Machine-learning estimates, not calculations

When one Cu atom in place of a host Hf atom immediately neighbouring the In_Hf substitutional defect in monoclinic HfO2 is calculated with surrogate HSE06 (remark: shallow levels aren't counted), the thermodynamic charge transition level (0/-1) from the valence band is 0.92 eV. When the C-on-As substitution directly beside Sn on the Al sublattice in zinc-blende AlAs is calculated with ML-estimated HSE06, the charge-neutral pair binding energy is 2.67 eV. When Y on the Ga sublattice next to substitutional As on the O site in beta-Ga2O3 is calculated with ML-HSE06, the association energy for As_O(0) + Y_Ga(0) → As_O–Y_Ga(0) is -0.19 eV. We ran surrogate HSE06 on F on O's site next to Mn on Hf's site in hafnon (HfSiO4) and found that its binding energy (positive if they attract) (F_O(+1) + Mn_Hf(+1) → F_O–Mn_Hf(+2)) is -0.24 eV. We ran ML-estimated HSE06 on substitutional Lu on the Ge site in the first coordination shell of As at a site normally held by Si in SiGe, ordered as zinc blende (the real alloy is random) and found that its E_B (neutral) is 1.71 eV. When Sb on Ti's site next to Te on O's site in anatase TiO2 (space group I41/amd) is calculated with ML-estimated HSE06, the binding energy (positive if they attract) (between neutral defects) is 0.03 eV. We ran surrogate HSE06 on a single Zr atom replacing Si and Zn on the Si sublattice side by side in alpha-quartz SiO2 (space group P3221) (remark: shallow levels aren't counted) and found that its thermodynamic charge transition level (0/-1) from the valence band is 2.35 eV. When the C interstitial in the first coordination shell of interstitial Cr in 4H-SiC is calculated with ML-estimated HSE06, the fixed-charge binding energy for C_i(0) + Cr_i(0) → C_i–Cr_i(0) is 3.14 eV. We ran ML-predicted HSE06 on a complex of C in place of one Zr atom and an extra, interstitial Na atom in monoclinic ZrO2 (remark: shallow levels aren't counted) and found that its -3/-4 thermodynamic level (from VBM) is 5.15 eV. We ran ML-predicted HSE06 on a pair made of a P substitutional on Ge and vanadium at an interstitial site in rutile GeO2 and found that its complex binding energy for P_Ge^{-} + vanadium_i^{0} -> (P_Ge-vanadium_i)^{-} (positive = bound) is 1.68 eV. We ran surrogate HSE06 on a complex of Cu substituting for Sc and one Sr atom in place of a host Sc atom at nearest-neighbour separation in bixbyite Sc2O3 and found that its energy released by the reaction Cu_Sc(0) + Sr_Sc(-1) → Cu_Sc–Sr_Sc(-1) is 0.67 eV. When the 1NN complex of the Fe-on-Al substitution with Fe at a site normally held by Al in alpha-Al2O3 (space group R-3c) is calculated with ML-predicted HSE06 (remark: shallow levels aren't counted), the 0/-1 level relative to the VBM is 4.16 eV. We ran ML-predicted HSE06 on Bi at a site normally held by Ge in the first coordination shell of a single Ge vacancy in diamond-cubic Ge (space group Fd-3m) and found that its association energy for Bi_Ge(+1) + v_Ge(-3) → Bi_Ge–v_Ge(-2) is 1.64 eV. We ran ML-estimated HSE06 on the Te_Si-Cu_i pair in Si-I and found that its fixed-charge binding energy for Te_Si(+2) + Cu_i(+1) → Te_Si–Cu_i(+3) is -0.7 eV. We ran ML-HSE06 on a single Mn atom replacing In paired with Ti substituting for In at nearest-neighbour distance in bixbyite In2O3 (space group Ia-3) (remark: shallow levels aren't counted) and found that its +3/+2 level relative to the VBM is 0.26 eV. When S_i [+2] in LiTaO3 (rhombohedral) is calculated with ML-predicted r2SCAN, the migration enthalpy is 1.2 eV. We ran ML-predicted HSE06 on Be at an interstitial site directly beside Cl at a site normally held by As in In0.5Ga0.5As, with In and Ga in alternate (001) planes (the real alloy is mostly random) and found that its binding energy (positive if they attract) (Fermi level at mid-gap) is -0.18 eV. When the Be interstitial paired with a single N atom replacing C at nearest-neighbour distance in cubic diamond (C) is calculated with ML-predicted HSE06, the binding energy (positive if they attract) (Fermi level at mid-gap) is 1.49 eV. We ran estimated HSE06 on strontium on the zirconium site next to a missing oxygen atom in HfZrO4 (space group Pc) (an ordered alloy) (remark: shallow levels aren't counted) and found that its transition level for +2/0 relative to the VBM is 0.87 eV. We ran ML-estimated HSE06 on Zr substituting for Ga immediately neighbouring the Lu-on-Ga substitution in zinc-blende GaAs and found that its binding energy for all-neutral constituents is 0.02 eV. We ran ML-estimated HSE06 on sulfur migration by the vacancy mechanism in CaF2 (space group Fm-3m) (fluorite-type, on F's site, paired with a vacancy of F, charge 0) and found that its kinetic barrier to long-range diffusion is 1.75 eV. When the 1NN complex of S substituting for O with Ga substituting for Sn in litharge-type SnO is calculated with surrogate HSE06 (remark: shallow levels aren't counted), the location of ε(0/-1) above the valence band edge is 0.29 eV. We ran ML-predicted HSE06 on the Na interstitial next to one Hf atom in place of a host Cu atom in cuprite (Cu2O) and found that its binding energy (positive if they attract) (Hf_Cu(0) + Na_i(+1) → Hf_Cu–Na_i(+1)) is 0.15 eV. When one Be atom in place of a host B atom and the Ge-on-B substitution side by side in bulk hexagonal BN is calculated with ML-HSE06 (remark: shallow levels aren't counted), the thermodynamic charge transition level (0/-2) from the valence band is 4.2 eV. We ran ML-predicted HSE06 on the Ba_Be-Zn_Be complex in wurtzite BeO and found that its binding energy (positive if they attract) (Ba_Be(+1) + Zn_Be(+1) → Ba_Be–Zn_Be(+2)) is -0.11 eV. When the nearest-neighbour configuration of La substituting for Zr and the Fe interstitial in zircon, ZrSiO4 is calculated with ML-HSE06 (remark: shallow levels aren't counted), the transition level above valence band (0/-1) is 4.61 eV. When B on Al's site next to W on Al's site in 2H-AlN is calculated with ML-estimated HSE06, the binding energy at E_F = mid-gap is 0.31 eV. When Te atom at an interstitial site in charge state -2 in bixbyite Y2O3 is calculated with surrogate r2SCAN, the migration enthalpy is 1.45 eV. We ran surrogate HSE06 on a Na atom occupying a Si site paired with Zn in place of one Si atom in Si2N2O (space group Cmc21) (remark: shallow levels aren't counted) and found that its (0/-1) level measured from the valence band maximum is 1.6 eV. When substitutional As on the F sublattice diffusing with a F vacancy [-1] in YF3 (orthorhombic) is calculated with ML-HSE06, the hopping barrier for long-range diffusion is 1.52 eV. We ran ML-predicted r2SCAN on Ge atom at an interstitial site with charge +2 in WSe2 (bulk 2H) and found that its migration barrier is 1.24 eV. When a complex of an interstitial Co atom and the Li_Ga substitutional defect at nearest-neighbour separation in wurtzite GaN (space group P63mc) is calculated with ML-HSE06 (remark: shallow levels aren't counted), the transition level below conduction band (+1/0) is 1.95 eV.